Approximate values: calculated results with some random noise added.

Q: What is the approximate r²SCAN with HSE06 band edges n-type Schottky barrier height for AuSn/AlN(0001) (remark: this method failed its lab check)? A: 2.37 eV.
Note that the approximate r²SCAN+rVV10 with HSE06 band edges n-type Schottky barrier height for Pb(001)/SiO2(0001) (quartz structure) is 2.0 eV.
Approximate r²SCAN with HSE06 band edges puts the n-type Schottky barrier height for Hf2Au/AlGaAs2(001) (remark: this method failed its lab check) at 0.4 eV.
The approximate r²SCAN with HSE06 band edges n-type Schottky barrier height for TiCu2Al/Si(001) (remark: this method failed its lab check) is about 0.28 eV.
For the n-type Schottky barrier height for the CrB4(100)/AlO2H(100) contact (remark: this method failed a lab check: a barrier's change between two metals on one substrate), the approximate r²SCAN+rVV10 with HSE06 band edges value is about 2.8 eV.
